Predictions of a model fitted to DFT for materials that may not exist (not calculations):

When the (2 2 1) intermetallic MgRuSn₂ surface [Cmcm, #63] is calculated with ML-DFT-r2SCAN, the surface energy γ is 0.96 J/m^2.

When Sr₄Hf₂ZrSnO₁₂ [P1̄, #2] (at T = 300 K) is calculated with ML-DFT-r2SCAN, the lattice contribution to thermal conductivity in the isotopically pure limit is 3.9 W m⁻¹ K⁻¹.

We ran ML-DFT-r2SCAN on Ca3Hf5N8 [R-3m] and found that its bulk elastic modulus is 207 GPa.

When CuRe3C6 [P63/mcm] is calculated with ML-DFT-r2SCAN, the formation energy is 0.26 eV/atom.

We ran ML-HSE06 + SOC on In0.9375Ga0.0625As/In0.8125Al0.1875As0.6875P0.3125 on InP(001) (remark: this method failed a lab check) and found that its valence band offset (first layer relative to the second layer) is 0.31 eV.

We ran ML-DFT-HSE06 on non-crystalline Si₂₉.₆Sr₅.₄Mg₃.₅O₄₈.₆N₁₂.₉ (remark: a learned potential made the glass) and found that its predicted band gap (tail states included) is 4.58 eV.

We ran ML-HSE06 + SOC on ZnSe0.6875Te0.3125/In0.5Al0.0625Ga0.4375As on GaAs(001) (remark: this method failed a lab check) and found that its conduction band offset (second layer relative to the first layer) is -0.54 eV.

We ran ML-RPBE on the (1 1 3̄) intermetallic SrPt₂Ga₃ surface [C2/m, #12] and found that its ΔE_OH* (RPBE) is -0.81 eV.

We ran ML-DFT-r2SCAN on the (0 0 1) CaFe2O4-type CaCo₂O₄ surface and found that its surface energy γ is 1.88 J/m^2.

When a lead zirconate (001)/titanium cobalt antimonide (100) heterostructure is calculated with ML-r²SCAN+rVV10 with HSE06 band edges, the valence band offset (film relative to the substrate) is -1.85 eV.

When a dilute solid solution of zinc in Zr [P6₃/mmc, #194] is calculated with ML-DFT-r2SCAN, the ΔH_sol (elemental solute reference) is -0.14 eV.

When the (112̄0) facet of TmZn₃B₂ (thulium zinc boride) [P6/mmm, #191] is calculated with ML-DFT-r2SCAN, the surface energy γ is 1.43 J/m^2.